Machine-learning estimates, not calculations

Q: What does ML-predicted HSE06 give for the Al_Hf-Sr_Hf complex in monoclinic HfO2?
A: The binding energy evaluated at the host's own trapped hole's level is 0.6 eV.

Q: What does ML-predicted HSE06 give for the nearest-neighbour pair of the Cl_C substitutional defect and one P atom in place of a host Si atom in 3C-SiC?
A: The binding energy for all-neutral constituents is 0.87 eV.

Task: estimate the ML-HSE06 result for a complex of substitutional Al on the Hf sublattice and a Zr vacancy in HfZrO4 (Pc) (an ordered alloy).
Answer: energy lowering upon pairing, Al_Hf(-1) + v_Zr(-4) → Al_Hf–v_Zr(-5) -0.04 eV

Q: What does ML-HSE06 give for a Zn atom occupying a Zr site beside Cl replacing an O atom in monoclinic ZrO2?
A: The binding energy of the complex formed via Cl_O(+3) + Zn_Zr(0) → Cl_O–Zn_Zr(+3) is 1.94 eV.

Q: What does surrogate HSE06 give for the first-neighbour pair formed by a single Si atom replacing O and Se at a site normally held by O in alpha-quartz SiO2 (P3221)?
A: The binding energy associated with Se_O(+1) + Si_O(+3) → Se_O–Si_O(+4) is 0.76 eV.